Estimated by a model fitted to DFT

compound	functional	remark	result
P6₃/mmc MnAs(101̄0)/Fd3̄m YNi₂(100) interface	surrogate r2SCAN+rVV10	-	ideal work of separation (W_sep) 2.55 J/m^2
Pm3̄m ScPt₃(100)/I4/mmm NbGa₃(112) interface	surrogate r2SCAN+rVV10	-	ideal work of separation (W_sep) 3.86 J/m^2
Pnma TiB(210)/F4̄3m BP(100) interface	surrogate r2SCAN+rVV10	this method failed a lab check: work of separation	ideal work of separation (W_sep) 4.14 J/m^2
I4₁md NbP(001)/Pnma Sr₃GeO(010) interface	surrogate r2SCAN+rVV10	this method failed a lab check: work of separation	ideal work of separation (W_sep) 1.55 J/m^2
R3m GeTe(112̄0)/C2/m SrBi₂O₄(100) interface	surrogate r2SCAN+rVV10	-	ideal work of separation (W_sep) 0.34 J/m^2
Im3̄m Ta(110)/Fm3̄m InTe(111) interface	surrogate r2SCAN+rVV10	-	ideal work of separation (W_sep) 2.44 J/m^2
P6₃/mmc Ti₂GaN(0001)/I4̄2d CuInS₂(103) interface	surrogate r2SCAN+rVV10	this method failed a lab check: work of separation	ideal work of separation (W_sep) 3.56 J/m^2
Fd3̄m LaRh₂(111)/Fm3̄m NaF(100) interface	surrogate r2SCAN+rVV10	this method failed a lab check: work of separation	ideal work of separation (W_sep) 0.48 J/m^2
Pm-3m Cu3Au(100) on Fm-3m LaTe(100)	surrogate r2SCAN+rVV10	-	ideal work of separation (W_sep) 1.67 J/m^2
P21/c Pd7Se2(10-1) on Pm-3m Ba3SnO(100)	surrogate r2SCAN+rVV10	-	ideal work of separation (W_sep) 2.22 J/m^2
Pm3̄m FeNi₃(111)/R3̄ CaPdF₆(011̄2) interface	surrogate r2SCAN+rVV10	this method failed a lab check: work of separation	ideal work of separation (W_sep) 1.86 J/m^2
P2₁/m TaS₃(101̄)/I4̄2d CuGaSe₂(101) interface	surrogate r2SCAN+rVV10	this method failed a lab check: work of separation	ideal work of separation (W_sep) 0.34 J/m^2
P4₂/mnm MoO₂(100)/Fm3̄m CoSi₂(111) interface	surrogate r2SCAN+rVV10	-	ideal work of separation (W_sep) 1.56 J/m^2
P-6m2 WN(10-12) on I4/m Ti4O5(100)	surrogate r2SCAN+rVV10	-	ideal work of separation (W_sep) 3.74 J/m^2
F-43m GaP(110) on F-43m SiGe(110)	surrogate r2SCAN+rVV10	-	ideal work of separation (W_sep) 2.6 J/m^2
Pbcn W₂C(101)/Pbcn MgTe₂O₅(010) interface	surrogate r2SCAN+rVV10	this method failed a lab check: work of separation	ideal work of separation (W_sep) 2.46 J/m^2
Li₂SiO₃(100) (lithium metasilicate type) covered by Al(111)	surrogate r2SCAN+rVV10	this method failed a lab check: a work of adhesion's change between two substrates	separation work 0.47 J/m^2
Pm-3m Sr3BiN(100) on F-43m CuCl(100)	surrogate r2SCAN+rVV10	-	ideal work of separation (W_sep) 1.32 J/m^2
P3̄m1 Sb₂Te(0001)/Pm3̄n Nb₃Sn(111) interface	surrogate r2SCAN+rVV10	-	ideal work of separation (W_sep) 2.27 J/m^2
Fd-3m ZrW2(110) on Cmc21 HfGeTe4(010)	surrogate r2SCAN+rVV10	this method failed a lab check: work of separation	ideal work of separation (W_sep) 2.17 J/m^2
P6/mmm MgB₂(0001)/C2/m Ni₃Sn₄(201̄) interface	surrogate r2SCAN+rVV10	-	ideal work of separation (W_sep) 2.98 J/m^2
Fddd TiGe₂(001)/Imm2 Cu₂SnTe₃(101) interface	surrogate r2SCAN+rVV10	-	ideal work of separation (W_sep) 1.22 J/m^2
P6/mmm YCu5(10-10) on I4/mmm In(110)	surrogate r2SCAN+rVV10	-	ideal work of separation (W_sep) 2.01 J/m^2
Fm3̄m Ir(100)/P3₁21 Te(101̄0) interface	surrogate r2SCAN+rVV10	this method failed a lab check: work of separation	ideal work of separation (W_sep) 2.85 J/m^2
P4/mmm BaNb₄O₆(001)/Pa3̄ RuSe₂(100) interface	surrogate r2SCAN+rVV10	this method failed a lab check: work of separation	ideal work of separation (W_sep) 1.13 J/m^2
Pm3̄m TaIr₃(100)/Pnnm FeAs₂(010) interface	surrogate r2SCAN+rVV10	this method failed a lab check: work of separation	ideal work of separation (W_sep) 3.37 J/m^2
Pm3̄m LaPd₃(110)/Pm3̄n Nb₃Pt(110) interface	surrogate r2SCAN+rVV10	-	ideal work of separation (W_sep) 4.12 J/m^2
Cmce Ga(111)/I4/mmm Ba₂SnO₄(001) interface	surrogate r2SCAN+rVV10	this method failed a lab check: work of separation	ideal work of separation (W_sep) 1.12 J/m^2
Pnma FeB(001)/P4/mmm TaRu(101) interface	surrogate r2SCAN+rVV10	-	ideal work of separation (W_sep) 4.23 J/m^2
I4/mmm Gd₂BiO₂(101)/Pm3̄m ScPt(111) interface	surrogate r2SCAN+rVV10	-	ideal work of separation (W_sep) 2.03 J/m^2
MoN(101̄1) (δ-MoN type) covered by Ir(001)	surrogate r2SCAN+rVV10	this method has passed no lab check, and failed one on pairs that react	separation work 4.57 J/m^2
Fm3̄m Ca(100)/C2/m Al₂O₃(100) interface	surrogate r2SCAN+rVV10	this method failed a lab check: work of separation	ideal work of separation (W_sep) 0.51 J/m^2